These calculated values have been blurred a little, so none is exact.

Modelling the (H_i–H_i) defect complex in quartz-type GeO2 with approximate HSE06 hybrid DFT, one finds that the pair binding energy (neutral defects, positive if bound) is about 2.35 eV.
Turning to C on Al's site next to Hf on Al's site in α-Al2O3 (R-3c) (remark: C_Al–Hf_Al(0) has rearranged away from the named sites), the approximate HSE06 hybrid DFT pair binding energy (neutral defects, positive if bound) amounts to 3.9 eV.
Density functional theory with approximate HSE06 hybrid DFT puts the pair binding energy ((P_Se–P_Se) (q = 0) formed from P_Se (q = 0) + P_Se (q = 0), positive if bound) for the (P_Se–P_Se) defect complex in 2H-WSe2 (#194) (remark: P_Se–P_Se(0) has its parts in two layers) at 0.0 eV.
In this work, the pair binding energy (Fermi energy at mid-gap, positive if bound) for the (Hf_Al–Ca_La) defect complex in rhombohedral perovskite LaAlO3 at the approximate HSE06 hybrid DFT level is 0.5 eV.
